Values estimated by a neural network for known or invented materials.

According to ML-r2SCAN with HSE06 band edges, a native barium interstitial in BaCa2As2 [P-3m1] (remark: further charges may be stable) has a (0/1+) defect level above the top of the valence band of 2.06 eV.